Rough figures, taken from calculations and perturbed at random

According to approximate HSE06, Be on B's site next to Be on B's site in bulk hexagonal BN has a -1/-2 charge-state transition energy above the VBM of 2.03 eV.
According to approximate HSE06, the Al_Hf-Si_Hf pair in ferroelectric orthorhombic HfO2 (remark: the host may rearrange around Al_Hf–Si_Hf(+1); the host may rearrange around Al_Hf–Si_Hf(+2)) has a +2/+1 thermodynamic level (from VBM) of 0.55 eV.